In place of calculations or measurements, all entries below give a machine-learned model's estimate of what the named method would yield. Some random noise has been added.

With the ML-predicted r2SCAN+rVV10 functional, the relaxed work of separation (cost per unit area of detaching the film, with the impurity on the more favourable face) for Zr(0001)/Ti-terminated TiB₂(0001) with 13.6 Mn atoms per square nanometre between film and substrate (remark: this method has passed no lab check, and failed one on pairs that react) works out to 5.1 J/m^2.
The ML-predicted r2SCAN functional places the separation energy per unit area (after relaxation, impurity kept on the side that minimizes the energy) for the Fe(110)/Sn-terminated Zr₂SnC(0001) stack with 8.0 atoms of S per square nanometre between the layers (remark: not checked against measurements) at about 0.1 J/m^2.
The relaxed work of separation (impurity left on the energetically preferred surface) for Ir(111) on CaSnO₃(001) with 3.4e14 atoms/cm² of S trapped beneath the film (remark: this method failed a lab check: a work of adhesion's change between two substrates), according to ML-predicted r2SCAN+rVV10, is about 0.57 J/m^2.
At the ML-predicted r2SCAN+rVV10 level, the work of separation for the interface between CoAl(110) and C54-structured TiSi₂(001) containing N at a coverage of 0.71 ML (remark: this method has passed no lab check, and failed one on pairs that react) is 1.4 J/m^2.
Result for Cd(0001) on BaWO₄(001) with O at a dose of 7.9e14 cm^-2 between them (remark: not checked against measurements), ML-predicted r2SCAN level, impurity-modified work of separation: 0.7 J/m^2.
